Surrogate-model predictions

LaSe(100) (Fm3̄m)/Ba₃SnO(100) (Pm3̄m) interface by surrogate r2SCAN+rVV10 => work of separation 0.96 J/m²
PtSe₂(0001) (P3̄m1)/Ca₃VN₃(010) (Cmcm) interface by surrogate r2SCAN+rVV10 (remark: this method failed a lab check: work of separation) => work of separation 0.84 J/m²
La₂O₂S(0001) (P3̄m1)/SrWO₄(101) (I4₁/a) interface by surrogate r2SCAN+rVV10 => work of separation 0.75 J/m²
Au(111) on a MgCO₃(101̄4) substrate by surrogate r2SCAN+rVV10 (remark: this method failed a lab check: a work of adhesion's change between two substrates) => work of separation 0.45 J/m²
ZrCoBi(110) (F4̄3m)/SrS(100) (Fm3̄m) interface by surrogate r2SCAN+rVV10 => work of separation 0.9 J/m²
HfIr₃(100) (Pm3̄m)/MgO(100) (Fm3̄m) interface by surrogate r2SCAN+rVV10 (remark: this method failed a lab check: work of separation) => work of separation 1.14 J/m²
CuAu(101) (P4/mmm)/NbC(100) (Fm3̄m) interface by surrogate r2SCAN+rVV10 => work of separation 2.05 J/m²
I41/amd Sn(110) on P6/mmm YSi2(11-20) by surrogate r2SCAN+rVV10 => work of separation 1.13 J/m²
I-4 Cu2ZnSnS4(100) on Pca21 CoAsS(100) by surrogate r2SCAN+rVV10 => work of separation 0.92 J/m²
P21/m ZrTe3(001) on Fm-3m YH2(111) by surrogate r2SCAN+rVV10 => work of separation 1.15 J/m²
Ta(110) on a CaTiO₃(001) substrate by surrogate r2SCAN+rVV10 (remark: this method failed a lab check: a work of adhesion's change between two substrates) => work of separation 2.23 J/m²
Ca(111) on YF3(010) (β-YF3 structure) by surrogate r2SCAN+rVV10 (remark: this method failed a lab check: a work of adhesion's change between two substrates) => work of separation 0.57 J/m²
Fm-3m NiSi2(111) on Pmmn Cu3Al(001) by surrogate r2SCAN+rVV10 => work of separation 2.49 J/m²
TaNi₂(001) (I4/mmm)/YB₄(001) (P4/mbm) interface by surrogate r2SCAN+rVV10 => work of separation 3.97 J/m²
LiPd(101̄1) (P6̄m2)/Y₂Si₂O₇(110) (C2/m) interface by surrogate r2SCAN+rVV10 (remark: this method failed a lab check: work of separation) => work of separation 1.48 J/m²
Cu₃Au(111) (Pm3̄m)/Sn(110) (I4₁/amd) interface by surrogate r2SCAN+rVV10 => work of separation 1.98 J/m²
CuAu(101) on a C49-structured TiSi₂(111) substrate by surrogate r2SCAN+rVV10 (remark: this method has passed no lab check, and failed one on pairs that react) => work of separation 2.38 J/m²
BaAg₂(011) (Imma)/TmIn₃(110) (Pm3̄m) interface by surrogate r2SCAN+rVV10 => work of separation 1.37 J/m²
NdSb(100) (Fm3̄m)/Cu₂CdGeTe₄(001) (I4̄2m) interface by surrogate r2SCAN+rVV10 (remark: this method failed a lab check: work of separation) => work of separation 0.95 J/m²
AlGaN₂(010) (Pmc2₁) [wurtzite (10-10)]/4H SiC(0001)B interface by surrogate r2SCAN+rVV10 => work of separation 3.04 J/m²
Tm(0001) (P6₃/mmc)/AlSb(110) (F4̄3m) interface by surrogate r2SCAN+rVV10 (remark: this method failed a lab check: work of separation) => work of separation 2.16 J/m²
Fm-3m TbTe(100) on Cmcm CaTi2O4(021) by surrogate r2SCAN+rVV10 => work of separation 1.68 J/m²
R-3m SrCN2(01-12) on P213 RuSi(110) by surrogate r2SCAN+rVV10 => work of separation 0.94 J/m²
TbMg(100) (Pm3̄m)/KLaO₂(0001) (R3̄m) interface by surrogate r2SCAN+rVV10 (remark: this method failed a lab check: work of separation) => work of separation 0.28 J/m²
Pb(111) on a Zr-terminated CaZrO₃(010) substrate by surrogate r2SCAN+rVV10 (remark: this method failed a lab check: a work of adhesion's change between two substrates) => work of separation 0.58 J/m²
La(111) on an AlN(101̄0) substrate by surrogate r2SCAN+rVV10 (remark: this method failed its lab check) => work of separation 2.37 J/m²
P6/mmm SrPd5(0001) on I4/mmm Li2CN2(101) by surrogate r2SCAN+rVV10 (remark: this method failed a lab check: work of separation) => work of separation 0.88 J/m²
TiC(100) (Fm3̄m)/Ni₃S₂(213̄1) (R32) interface by surrogate r2SCAN+rVV10 => work of separation 1.19 J/m²
Ce(001) on a WSi₂(101) substrate by surrogate r2SCAN+rVV10 (remark: this method has passed no lab check, and failed one on pairs that react) => work of separation 3.32 J/m²
VB(111) (Cmcm)/CuAl(112̄) (C2/m) interface by surrogate r2SCAN+rVV10 => work of separation 3.34 J/m²
W(110) (Im3̄m)/V₃Si(100) (Pm3̄n) interface by surrogate r2SCAN+rVV10 => work of separation 5.23 J/m²
TiC(100) (Fm3̄m)/ThSe(100) (Fm3̄m) interface by surrogate r2SCAN+rVV10 => work of separation 1.67 J/m²